Estimates, from a fitted model

# ML-estimated formation enthalpy [eV/atom]; ML-estimated melting point [kelvin]; ML-estimated volume per atom [Å³ per atom]
EuCd3Sn3PO13 = -2.2 1700 12.8
BClO = -1.9 380 18.7
Si7Ag3 = 0.06 1000 18.2
Rb2Al2Sb2O7 = -2.4 1200 18.0
CaFe(GeO3)2 = -2.2 1500 12.0
MgNi = -0.15 1300 14.4
La5In3 = -0.52 1400 33
iron(III) iodide = -0.30 620 36
YbGa3 = -0.47 1100 19.1
Rb2CuF4 = -2.6 920 17.2
RbHCl2 = -1.5 470 26
GaTl3 = 0.01 490 27
Cr2CuCl8 = -1.2 640 23
Tb2I5NO9 = -1.5 950 20
Na2HgS2 = -0.9 930 24
Fe3C2 = 0.06 1600 9.0